Machine-learning estimates for possibly hypothetical materials

Crystal, Method, Remark, Formation energy [eV atom⁻¹]
a-Si0.87Sc0.13O1.69N0.17, ML-r2SCAN, a learned potential made the glass, -2.79
a-Ge11As27Te21Se41 (at.%), ML-r2SCAN+D3, a learned potential made the glass, -0.02
a-(MgO)0.654(Al2O3)0.173(Ta2O5)0.109(GeO2)0.064, ML-r2SCAN, a learned potential made the glass, -2.93
amorphous Ga31As27Se35S7, ML-r2SCAN+D3, a learned potential made the glass, -0.40
Ga78Si22 metallic glass (at.%), ML-r2SCAN+D3, a learned potential made the glass, -0.55
"a-SiO2–Al2O3 (89.5 mol% SiO2, 10.5 mol% Al2O3)", ML-r2SCAN, a learned potential made the glass, -2.93
a-La0.87Y0.13O1.21N0.2, ML-r2SCAN, a learned potential made the glass, -2.86
a-(SiO2)0.758(Ta2O5)0.13(Al2O3)0.112, ML-r2SCAN, a learned potential made the glass, -2.94